| crystal | functional | remark | V<sub>th</sub> shift [V] |
|---|---|---|---|
| a-SiO<sub>2</sub>/a-HfO<sub>2</sub> heterostructure with a ternary oxide interlayer of 75 cation% Ra and 25 cation% Po | ML-r2SCAN | a learned potential made the glass; this method failed a lab check; the HfO2 is largely crystalline | -1.39 |
| a-SiO<sub>2</sub>/a-HfO<sub>2</sub> heterostructure with a ternary oxide interlayer of 75 cation% Na and 25 cation% Ti | ML-r2SCAN | a learned potential made the glass; this method failed a lab check; the HfO2 is largely crystalline | -1.33 |
| amorphous SiO2/HfO2 with an oxide layer of Sn, at 3.6×10¹⁴ cations/cm² | ML-r2SCAN | a learned potential made the glass; this method failed a lab check; the HfO2 is largely crystalline | -0.02 |
| amorphous SiO2/HfO2 with an oxide layer of 50% Ac and 50% La, at 3.6×10¹⁴ cations/cm² | ML-r2SCAN | a learned potential made the glass; this method failed a lab check; the HfO2 is largely crystalline | -0.63 |